amorphous Ga33As9Se58 by an ML model of a learned potential -> density (d) 4.5 g cm⁻³
melt-quenched amorphous La₂₀Y₁₃.₃Mg₈.₃O₅₈.₃ by an ML model of a learned potential -> density (d) 5.2 g cm⁻³
amorphous Mg80Sb15La5 oxynitride with 8% N by an ML model of a learned potential -> density (d) 3.7 g cm⁻³
melt-quenched amorphous Ti₂₄.₃Si₉O₆₆.₇ by an ML model of a learned potential -> density (d) 3.6 g cm⁻³
melt-quenched amorphous antimony-tellurium-selenium (30 at.% Sb, 55 at.% Te and 15 at.% Se) by an ML model of a learned potential -> density (d) 5.9 g cm⁻³
amorphous Al60Si28Sc12 oxide by an ML model of a learned potential -> density (d) 2.8 g cm⁻³
amorphous Si81Y13La6 oxide by an ML model of a learned potential -> density (d) 2.8 g cm⁻³
melt-quenched amorphous Al₁₉.₄Si₁₂.₉Ta₃.₆O₆₄ by an ML model of a learned potential -> density (d) 3.1 g cm⁻³
melt-quenched amorphous germanium-silicon-sulfur (11 at.% Ge, 33 at.% Si and 56 at.% S) by an ML model of a learned potential -> density (d) 2.0 g cm⁻³
melt-quenched amorphous gallium-silicon-arsenic-tellurium (33 at.% Ga, 16 at.% Si, 8 at.% As and 43 at.% Te) by an ML model of a learned potential -> density (d) 4.8 g cm⁻³
melt-quenched amorphous Si₂₈.₅Al₅.₈Sc₄.₂O₄₀.₆N₂₀.₉ by an ML model of a learned potential -> density (d) 2.8 g cm⁻³
melt-quenched amorphous Si₂₁.₆Sr₁₁.₅Ti₄.₁O₆₂.₈ by an ML model of a learned potential -> density (d) 3.2 g cm⁻³
amorphous As93Ta7 oxynitride with 37% N by an ML model of a learned potential -> density (d) 4.4 g cm⁻³
melt-quenched amorphous Si₃₂.₅La₃.₉Mg₂.₃O₃₇.₄N₂₃.₉ by an ML model of a learned potential -> density (d) 3.1 g cm⁻³
amorphous Si67Mg33 oxide by an ML model of a learned potential -> density (d) 2.4 g cm⁻³
amorphous Ge40Si5Se46S9 by an ML model of a learned potential -> density (d) 4.2 g cm⁻³
amorphous La75Zn20Si5 oxide by an ML model of a learned potential -> density (d) 5.6 g cm⁻³
melt-quenched amorphous Ga₃₂.₈Mg₁₀.₂Ti₁.₃O₄₂.₉N₁₂.₈ by an ML model of a learned potential -> density (d) 4.1 g cm⁻³
melt-quenched amorphous As₃Te₇ by an ML model of a learned potential -> density (d) 5.6 g cm⁻³
amorphous Ge7Te87Se6 by an ML model of a learned potential -> density (d) 5.6 g cm⁻³
melt-quenched amorphous Sr₃₃.₄Si₇.₅Ta₃.₁O₅₆ by an ML model of a learned potential -> density (d) 4.5 g cm⁻³
melt-quenched amorphous germanium-arsenic-tellurium-sulfur (2 at.% Ge, 35 at.% As, 60 at.% Te and 3 at.% S) by an ML model of a learned potential -> density (d) 5.4 g cm⁻³
amorphous Ge26Se7S67 by an ML model of a learned potential -> density (d) 2.4 g cm⁻³
melt-quenched amorphous gallium-tellurium (17 at.% Ga and 83 at.% Te) by an ML model of a learned potential -> density (d) 5.5 g cm⁻³